# A fitted model's guesses for known or invented materials (not first-principles results)

| Formula | Method | Remark | Result |
|---|---|---|---|
| In0.75Al0.25As0.375Sb0.625/HgxZn1−xTe (x = 0.5625) heterostructure grown on GaSb(110) | ML-HSE06 + SOC | this method failed a lab check | valence band lineup (In0.75Al0.25As0.375Sb0.625 measured from Hg0.5625Zn0.4375Te) 0.09 eV |
| HgxCd1−xS (x = 0.6875)/InxGa1−xAs (x = 0.3125) heterostructure grown on InP(001) | ML-HSE06 + SOC | this method failed a lab check | valence band lineup (Hg0.6875Cd0.3125S measured from In0.3125Ga0.6875As) -0.74 eV |
| In0.0625Al0.25Ga0.6875As0.125P0.875/AlxGa1−xAs (x = 0.6875) heterostructure grown on InP(001) | ML-HSE06 + SOC | this method failed a lab check | valence band lineup (In0.0625Al0.25Ga0.6875As0.125P0.875 measured from Al0.6875Ga0.3125As) 0.06 eV |
| In0.3125Ga0.6875As/Cd0.4375Mg0.5625S on InP(001) | ML-HSE06 + SOC | this method failed a lab check | valence band lineup (In0.3125Ga0.6875As measured from Cd0.4375Mg0.5625S) 1.87 eV |
| AlAs1−xSbx (x = 0.4375)/In0.3125Al0.6875As0.9375P0.0625 heterostructure grown on GaAs(001) | ML-HSE06 + SOC | this method failed a lab check | valence band lineup (AlAs0.5625Sb0.4375 measured from In0.3125Al0.6875As0.9375P0.0625) 0.46 eV |
| In0.1875Ga0.8125As0.625P0.125Sb0.25/In0.4375Al0.0625Ga0.5P heterostructure grown on GaAs(110) | ML-HSE06 + SOC | this method failed a lab check | valence band lineup (In0.1875Ga0.8125As0.625P0.125Sb0.25 measured from In0.4375Al0.0625Ga0.5P) 0.93 eV |
| Si1−xGex (x = 0.25)/Ge1−xSnx (x = 0.0625) heterostructure grown on Si0.34375Ge0.625Sn0.03125(001) | ML-HSE06 + SOC | this method failed a lab check | valence band lineup (Si0.75Ge0.25 measured from Ge0.9375Sn0.0625) -0.66 eV |
| AlxGa1−xSb (x = 0.375)/AlAs1−xSbx (x = 0.9375) heterostructure grown on GaSb(110) | ML-HSE06 + SOC | this method failed a lab check | valence band lineup (Al0.375Ga0.625Sb measured from AlAs0.0625Sb0.9375) 0.32 eV |
| In0.25Ga0.75As0.1875P0.8125/In0.0625Al0.4375Ga0.5As heterostructure grown on Ge(110) | ML-HSE06 + SOC | this method failed a lab check | valence band lineup (In0.25Ga0.75As0.1875P0.8125 measured from In0.0625Al0.4375Ga0.5As) -0.13 eV |
| InxGa1−xAs (x = 0.4375)/GaAs1−xSbx (x = 0.5) heterostructure grown on GaAs(001) | ML-HSE06 + SOC | this method failed a lab check | valence band lineup (In0.4375Ga0.5625As measured from GaAs0.5Sb0.5) -0.47 eV |
| Al0.0625Ga0.9375As0.625P0.375/In0.0625Ga0.9375P0.625Sb0.375 heterostructure grown on AlAs(001) | ML-HSE06 + SOC | this method failed a lab check | valence band lineup (Al0.0625Ga0.9375As0.625P0.375 measured from In0.0625Ga0.9375P0.625Sb0.375) -0.42 eV |
| GaAs1−xPx (x = 0.375)/Hg0.0625Zn0.9375S0.4375Se0.375Te0.1875 heterostructure grown on GaAs(110) | ML-HSE06 + SOC | this method failed a lab check | valence band lineup (GaAs0.625P0.375 measured from Hg0.0625Zn0.9375S0.4375Se0.375Te0.1875) 0.61 eV |